README: all listed values are machine-learned estimates of what the stated method would give and should not be cited as calculations or measurements. Some random noise has been added.

Applied to an overlayer of Ru(0001) on Hf-ended HfB₂(0001) (aluminium diboride type) with H at 5.0 atoms per nm² at the buried interface (remark: this method has passed no lab check, and failed one on pairs that react), estimated r2SCAN+rVV10 gives the work of separation as about 4.4 J/m2.
Using estimated r2SCAN, we find that the work of separation after relaxation for the Al(111)/TiSi-ended Ti₅Si₃(0001) (Mn5Si3 type) stack with 12.5 O atoms per square nanometre between the layers (remark: not checked against measurements) is about 1.4 J/m2.
The estimated r2SCAN result for the separation energy per unit area (after relaxation, impurity kept on the side that minimizes the energy) of CaO(001) (rock salt type) covered first with B impurities at 8.8e14 cm⁻² and then with Cu(111) (remark: not checked against measurements) is 1.83 J/m2.
Within estimated r2SCAN+rVV10, the work of separation (relaxed separated slabs minus the joined interface, per unit area, with the impurity on its preferred side) for Re(0001) on Si₃N₄(0001) (β-silicon nitride structure) with a sheet density of 1.2e15 B atoms per cm² where the two meet (remark: this method failed its lab check) comes to 3.8 J/m2.
At the estimated r2SCAN level, the relaxed interfacial work of separation for the NiAl(110)/Ni₂Si(210) (Co2Si type) boundary decorated with 2.4 atoms of P per square nanometre (remark: not checked against measurements) is about 2.13 J/m2.
The relaxed work of separation (impurity left on the energetically preferred surface) obtained with estimated r2SCAN+rVV10 for Ni(111) deposited over 1/4 ML of S on LiTaO₃(11-20) (lithium niobate type) (remark: this method failed a lab check: a work of adhesion's change between two substrates) is 0.5 J/m2.
For the Cr(110)/YSi(111) (CrB type) boundary decorated with C at 8.5 atoms per nm² (remark: this method has passed no lab check, and failed one on pairs that react), the relaxed separation energy per unit area expected from estimated r2SCAN+rVV10 is 2.5 J/m2.
Modelling Cr(110) on VN(110) (rock salt type) with O at 2/3 monolayer coverage trapped beneath the film (remark: not checked against measurements) with estimated r2SCAN, one finds that the relaxed work of separation (impurity left on the energetically preferred surface) is 1.51 J/m2.
For W-ended WC(0001) (tungsten carbide type) covered first with 5.9e14 C atoms per square centimetre and then with Ag(111) (remark: not checked against measurements), the estimated r2SCAN interfacial work of separation (both surfaces relaxed, impurity retained by the one that binds it more strongly) is 2.31 J/m2.
The entry for the Rh(111)/MgF₂(101) (rutile type) junction incorporating an amount of F equivalent to 0.59 ML (remark: this method failed a lab check: a work of adhesion's change between two substrates) records the estimated r2SCAN+rVV10 separation energy per unit area (after relaxation, impurity kept on the side that minimizes the energy) as 0.6 J/m2.
Method: estimated r2SCAN+rVV10; property: work of separation; structure: the CuZn(110)/GaN(10-10) (wurtzite type) junction incorporating 4.1e14 atoms/cm² of O (remark: this method failed its lab check); value: 1.5 J/m2.
The table lists the estimated r2SCAN+rVV10 work of separation after relaxation for Ag(111) on B-ended W₂B(001) (CuAl2 type) with 1.2e15 S atoms per square centimetre between them (remark: this method has passed no lab check, and failed one on pairs that react) as 0.9 J/m2.
Turning to a layer of RuAl(110) on a substrate of TiC(001) (rock salt type) with F at a coverage of 1/3 ML sandwiched between them (remark: not checked against measurements), the estimated r2SCAN work of separation amounts to 0.4 J/m2.
Note on an overlayer of Ag(111) on IrO₂(100) (rutile type) with a sheet density of 1.1e15 Si atoms per cm² at the buried interface (remark: not checked against measurements): work of separation (relaxed, with the impurity staying on whichever surface gives the lower energy) with estimated r2SCAN is about 1.18 J/m2.
